Neural-network predictions (not first-principles results)

## C<sub>13</sub>H<sub>16</sub>Li<sub>2</sub>O<sub>3</sub> [P-1]
ML-r²SCAN+rVV10 results
m<sub>e</sub>*: 7.3 m_e

## film of Au<sub>2</sub>Pb on AlP(001)
ML-r2SCAN results
interface energy: 0.60 J m-2

## melt-quenched amorphous Al<sub>0.54</sub>Hf<sub>0.46</sub>O<sub>0.611</sub>N<sub>0.746</sub>
ML-r2SCAN results
remark: a learned potential made the glass
static relative permittivity: 16.5

## Cs<sub>2</sub>U<sub>3</sub>ZrO<sub>12</sub> [R-3m]
ML-r2SCAN results
m<sub>e</sub>*: 23.2 m_e

## β-(Al<sub>0.25</sub>Ga<sub>0.75</sub>)<sub>2</sub>O<sub>3</sub>/β-Al<sub>0.5</sub>In<sub>0.5</sub>GaO<sub>3</sub> heterojunction on β-AlGaO<sub>3</sub>(010)
an ML model of a dielectric-dependent hybrid with spin–orbit coupling results
remark: this method failed a lab check
conduction band offset of the second layer with respect to the first layer: -0.71 eV

## Zn<sub>0.125</sub>Cd<sub>0.5</sub>Mg<sub>0.375</sub>S<sub>0.4375</sub>Se<sub>0.5625</sub>/InP heterojunction on InP(110)
ML-HSE06 with spin–orbit coupling results
remark: this method failed a lab check
conduction band offset of the second layer with respect to the first layer: -0.12 eV

## film of V<sub>3</sub>Ir on CdZnTe<sub>2</sub>(001)
ML-r²SCAN with HSE06 band edges results
remark: this method failed a lab check
n-type SBH: 0.93 eV

## chromium in titanium at 650 K
ML-r2SCAN results
free energy of grain boundary segregation: -0.19 eV

## WO<sub>3</sub>N<sub>4</sub> [P3m1], (10-11) surface plane
ML-r2SCAN results
surface energy per unit area: 0.21 J m-2

## melt-quenched amorphous 56BaO–44HfO<sub>2</sub> (mol%)
ML-r²SCAN+rVV10 results
remark: a learned potential made the glass
Young modulus: 60 GPa

## ErY<sub>3</sub>Hf<sub>4</sub>Si<sub>2</sub>O<sub>18</sub> [P2<sub>1</sub>]
ML-r2SCAN results
compression modulus: 165 GPa

## gold (Au) [P6<sub>3</sub>/mmc], isolated Ru solute atom
ML-r2SCAN results
ΔH<sub>sol</sub> (elemental solute reference): 1.36 eV

## Sr<sub>3</sub>HfO<sub>5</sub> [P-1], (010) surface plane, from the bulk band edges
ML-r2SCAN results
ionization potential (IP): 3.87 eV

## Mn [R-3m], dilute Al solute
ML-r²SCAN+rVV10 results
ΔH<sub>sol</sub> (elemental solute reference): -0.69 eV

## CsLi<sub>3</sub>Ba<sub>3</sub>Pt<sub>3</sub> [P4/nmm], (103) surface plane
ML-r2SCAN results
work function: 2.24 eV

## Y<sub>2</sub>Rh<sub>3</sub>Ge [R-3m], (0001) surface plane
ML-RPBE results
E<sub>ads</sub> of CO (RPBE): -2.26 eV

## Lu(PoO3)Cl [Pnma], (010) surface
ML-r²SCAN+rVV10 results
ionization potential (IP): 7.46 eV

## Mg<sub>3</sub>CdTe<sub>4</sub> [P-43m]
ML-r2SCAN results
average LTC at 300 K excluding isotope scattering, from r2SCAN Boltzmann transport calculations: 7.1 W m⁻¹ K⁻¹

## Pt12In3Ge [P4/mmm]
ML-HSE06 results
predicted E<sub>g</sub>: 0.00 eV

## MgCN<sub>2</sub>(01-12) on RbAlF<sub>4</sub>(001)
ML-r²SCAN+rVV10 with HSE06 band edges results
valence band offset of the film with respect to the substrate: 1.31 eV

## bilayer NiBr<sub>2</sub>
ML-r²SCAN+rVV10 results
remark: this method failed a lab check
ideal work of separation: 0.220 J m-2

## KZr<sub>4</sub>(AsO<sub>4</sub>)<sub>6</sub> [P-1], at 300 K
ML-r2SCAN results
isotopically pure κ<sub>ph</sub>: 1.02 W m⁻¹ K⁻¹

## CsTh<sub>2</sub>TeSe<sub>2</sub> [P-3m1]
ML-r2SCAN results
predicted E<sub>g</sub>: 0.00 eV

## TbAs(100)/CdGeAs<sub>2</sub>(100) Schottky contact
ML-r²SCAN+rVV10 with HSE06 band edges results
remark: this method failed a lab check; 4f levels left out
n-type SBH: 0.26 eV